A fitted model's guesses for known or invented materials (not simulated directly):

Calculations on Pr$_{2}$NiTiO$_{6}$ [P2$_{1}$/c] with ML-r2SCAN+U yield an electron effective mass of 5 m₀.
Calculations on ScNiP [Cmcm] with ML-r²SCAN yield a compression modulus of 150 GPa.
With ML-r2SCAN+U, we obtain for AgVSeF$_{4}$(1 1 0) [Fdd2] (from the bulk band edges) an E$_{vac}$ − E$_{VBM}$ of 6.8 eV.
With ML-r²SCAN, we obtain for Rb$_{2}$ZnH$_{4}$ [Pnma] a m$_{h}$* of 2.8 m₀.
Calculations on Li2NbPt [Fm-3m] with ML-GGA-PBEsol yield an electrical resistivity at 300 K of 31 μΩ cm.
Calculations on a gallium dopant on a magnesium site in CaMg$_{3}$GeN$_{4}$ [I4$_{1}$/a] with ML-HSE (remark: further charges may be stable) yield an ε(+1/0) − E$_{v}$ of 3.2 eV.
With ML-r²SCAN, we obtain for Ba$_{2}$CaWO$_{6}$ [P-1] a m$_{h}$* of 4 m₀.
With ML-r2SCAN+rVV10, we obtain for Sr$_{2}$Ag$_{2}$Se$_{3}$ [C2/m] a mean κ$_{lat}$ at 300 K with no phonon–isotope scattering (r2SCAN phonon BTE) of 0.8 W m-1 K-1.
Calculations on the (510) surface of SrCd2O3 [Cmc21] (from the bulk band edges) with ML-HSE yield an E$_{vac}$ − E$_{VBM}$ of 5.4 eV.
Calculations on single-layer GeSe on a Ti (10-11) electrode with ML-r2SCAN+rVV10 yield a work of separation without relaxation of 5.0 J m⁻².
Calculations on HfWN$_{2}$ [R-3m] with ML-r2SCAN, quasi-harmonic to first order yield a direction-averaged linear expansion coefficient α$_{L}$(300 K) computed with the r2SCAN functional of 7 ×10⁻⁶ K⁻¹.
With ML-r²SCAN, we obtain for SmRu$_{2}$CP(0 0 1) [Cmcm] a γ$_{surf}$ of 2.0 J m⁻².